RbSrAsS$_4$ (space group No. 11)
functional: ML-DFT-HSE06
estimated band gap: 3.03 eV

monoclinic Rb₅USe₅ (space group #12)
functional: ML-DFT-HSE06
estimated band gap: 1.85 eV

Ni$_2$FeRh$_2$ (space group No. 71)
functional: ML-DFT-HSE06
estimated band gap: 0.00 eV

Ba$_3$NF$_3$ (space group No. 221)
functional: ML-DFT-HSE06
estimated band gap: 1.51 eV

GdLaH$_2$Cl$_4$ (space group No. 187)
functional: ML-DFT-HSE06
estimated band gap: 5.29 eV

Ca$_3$Pb$_3$I$_4$Br$_8$ (space group No. 5)
functional: ML-DFT-HSE06
estimated band gap: 3.81 eV

BaCaBiSbO$_6$ (space group No. 216)
functional: ML-DFT-HSE06
estimated band gap: 3.17 eV

C$_7$H$_2$IF$_4$PO (space group No. 2)
functional: ML-DFT-HSE06
estimated band gap: 4.11 eV

CuC$_3$N$_2$H$_4$I$_3$ (space group No. 2)
functional: ML-DFT-HSE06
estimated band gap: 2.35 eV

Nd$_2$Zn$_{10}$Ni$_5$Ru$_4$Pt (space group No. 3)
functional: ML-DFT-HSE06
remark: 4f levels left out
estimated band gap: 0.00 eV

Ni$_3$TiS$_4$ (space group No. 215)
functional: ML-DFT-HSE06
estimated band gap: 0.67 eV

Co$_2$TeC$_3$ (space group No. 6)
functional: ML-DFT-HSE06
estimated band gap: 0.00 eV

Mg$_2$ZrSnGe$_2$O$_{10}$ (space group No. 2)
functional: ML-G0W0 with spin-orbit coupling
estimated band gap: 5.81 eV

Ba2Na2InGaS6 (space group Cmcm)
functional: ML-DFT-HSE06
estimated band gap: 2.84 eV

KCaAsO4·8H2O (space group Amm2)
functional: ML-DFT-HSE06
estimated band gap: 6.36 eV

Mn$_3$VSe$_6$ (space group No. 11)
functional: ML-DFT-HSE06
estimated band gap: 0.00 eV

La$_5$Al$_3$O$_{12}$ (space group No. 8)
functional: ML-DFT-HSE06
estimated band gap: 5.31 eV

AlZnNi$_6$F$_{21}$ (space group No. 10)
functional: ML-HSEsol
estimated band gap: 1.27 eV

Rb3NaU3S8 (space group R-3m)
functional: ML-DFT-HSE06
estimated band gap: 2.29 eV

BaGe$_3$(BO$_3$)$_4$ (space group No. 5)
functional: ML-DFT-HSE06
estimated band gap: 5.67 eV

LiYAs$_2$O$_7$ (space group No. 5)
functional: ML-DFT-HSE06
estimated band gap: 5.94 eV

CsKCa$_2$Sb$_2$ (space group No. 99)
functional: ML-DFT-HSE06
estimated band gap: 2.19 eV

Rb$_2$LaU$_2$S$_6$ (space group No. 12)
functional: ML-DFT-HSE06
estimated band gap: 0.40 eV

Sr3Sn5Pd4Fe4O24 (space group Cm)
functional: ML-DFT-HSE06
estimated band gap: 1.62 eV

Ca$_6$Os$_2$ON$_6$ (space group No. 70)
functional: ML-DFT-HSE06
estimated band gap: 0.18 eV

OsGeF$_6$ (space group No. 163)
functional: ML-DFT-HSE06
estimated band gap: 3.06 eV

PbAl$_2$Cl$_2$Br$_6$ (space group No. 12)
functional: ML-DFT-HSE06
estimated band gap: 4.65 eV

MgSnS$_3$ (space group No. 36)
functional: ML-HSE06+D3
estimated band gap: 2.13 eV

BTa$_3$O$_9$ (space group No. 164)
functional: ML-DFT-HSE06
estimated band gap: 4.51 eV

Ba$_2$InCrTe$_5$ (space group No. 36)
functional: ML-DFT-HSE06
estimated band gap: 0.75 eV

CaTiF6 (space group R-3m)
functional: ML-DFT-HSE06
estimated band gap: 6.69 eV

Ba$_7$TiTa$_{15}$MoO$_{48}$ (space group No. 143)
functional: ML-DFT-HSE06
estimated band gap: 2.96 eV